orthorhombic VSrCsO4 (P212121); ML-r2SCAN+rVV10; mean lattice thermal conductivity with one isotope of each element at 300 K by the Boltzmann equation in r2SCAN: 1.14 W/(m K)
BiLaO3 (C2/c); ML-r2SCAN+rVV10; mean lattice thermal conductivity with one isotope of each element at 300 K by the Boltzmann equation in r2SCAN: 1.73 W/(m K)
monoclinic Tl4SiSe4 (C2/c), temperature: 300; ML-r2SCAN+rVV10; mean lattice thermal conductivity with one isotope of each element at 300 K by the Boltzmann equation in r2SCAN: 0.300 W/(m K)
triclinic InSrNa5Sb6 (P-1), temperature: 300; ML-r2SCAN+rVV10; mean lattice thermal conductivity with one isotope of each element at 300 K by the Boltzmann equation in r2SCAN: 0.63 W/(m K)
monoclinic HgInSe2 (Cm), 300 K; ML-r2SCAN+rVV10; isotopically pure lattice thermal conductivity: 0.64 W/(m K)
rhombohedral TiIn4Se8 (R3m); ML-r2SCAN+rVV10; mean lattice thermal conductivity with one isotope of each element at 300 K by the Boltzmann equation in r2SCAN: 1.29 W/(m K)
hexagonal CuLa3GeSe7 (P63); ML-r2SCAN+rVV10; mean lattice thermal conductivity with one isotope of each element at 300 K by the Boltzmann equation in r2SCAN: 1.92 W/(m K)
Cr2In4Cu2Ag2S11 (R-3m), at 300 K; ML-DFT (r2SCAN); isotopically pure lattice thermal conductivity: 1.64 W/(m K)